# ML estimates for known or invented materials

When BaPbY2O6 (Amm2) is calculated with ML-DD-r²SCANH with spin-orbit coupling, the estimated band gap is 3.90 eV. We ran ML-r²SCAN on a (20-1)-oriented Sr3RhC4 surface (C2/m, #12) and found that its surface energy is 0.68 J/m2. When a crystalline TaZrN2 gate electrode on HfO2, with 7 interfacial O atoms per nm² is calculated with ML-r²SCAN (remark: a learned potential made the glass; this method failed a lab check), the effective work function is 4.37 eV. We ran ML-r²SCAN on K2GeSi6O15 (P-1) and found that its shear modulus is 42.6 GPa. We ran ML-HSE06 on H32SeSN2O34 (P-1, #2) and found that its estimated band gap is 5.74 eV. We ran ML-r²SCAN on FrKCeH6 (P-31c, #163) and found that its estimated band gap is 1.92 eV. We ran ML-HSE06 on Zn2Ga3H6I4Br15 (P-3m1) and found that its estimated band gap is 3.32 eV. When amorphous Zr27.3Mg9.1O63.6 is calculated with ML-r²SCAN+rVV10 (remark: a learned potential made the glass), the formation energy is -3.53 eV/atom. We ran ML-r²SCAN on Ba3Sc2TiO8 (P4/mmm, #123) and found that its energy of formation is -3.45 eV/atom. We ran ML-HSE06 on lanthanum oxide (Cmc21, #36) and found that its energy of formation is -3.47 eV/atom. When Cs2Ba2Mo3F15 (P-1) is calculated with ML-HSE06, the estimated band gap is 3.84 eV. We ran ML-r²SCAN on La2CdO2 (P4/mbm, #127) and found that its bulk modulus is 74 GPa. When Sr3Sb on amorphous ZrO2 is calculated with ML-r²SCAN (remark: a learned potential made the glass; this method failed a lab check), the effective work function is 3.50 eV. When Pm-3m MgAg(100) on Ia-3 Dy2O3(110) is calculated with ML-r²SCAN+rVV10 with HSE06 band edges (remark: this method failed a lab check; 4f levels left out), the electron barrier is 1.04 eV. When amorphous Zr11.39Nb11.08Si8.23B0.95O68.35 is calculated with ML-r²SCAN+rVV10 (remark: a learned potential made the glass), the formation energy is -3.12 eV/atom. When a (111)-oriented MnPtGa2 surface (P4/mmm, #123) is calculated with ML-r²SCAN, the work function is 4.59 eV.